Estimates, from a fitted model

ML-estimated E_g [eV]
La$_{3}$CoGeO$_{7}$: 2.72
RuPSe: 1.10
Na$_{2}$LaI$_{5}$: 3.78
V$_{3}$B(SrO$_{4}$)$_{3}$: 3.01
AlTlGeS$_{4}$: 2.83
SrSnN$_{2}$: 1.83
RbIn$_{2}$SbSe$_{6}$: 1.81
ZnSc$_{1.9}$Sb$_{0.1}$S$_{4}$: 2.02
Ga$_{0.94}$Al$_{0.06}$PO$_{4}$: 7.03
SrGa2GeO6: 4.76
Al7.2In1.8Se14: 2.83
Cu$_{2}$Zn$_{0.38}$Cd$_{0.62}$SnS$_{4}$: 1.38
Hg0.91Zn0.09S: 1.30
Ag$_{3}$Al$_{2}$GaS$_{6}$: 3.08
VIn$_{2}$I$_{6}$: 1.73
RbCd$_{4}$Ga$_{5}$W$_{3}$S$_{18}$: 2.49